* ScAl$_3$Te$_4$ (space group I4/m): ML-r2SCAN+rVV10 bulk modulus B 27.5 GPa
* Mn11PdS8O4 (space group P4/m): ML-r2SCAN+rVV10 bulk modulus B 66 GPa
* RhInAs (space group F-43m): ML-r2SCAN+rVV10 bulk modulus B 126 GPa
* LN (space group C2/c): ML-r²SCAN bulk modulus B 66 GPa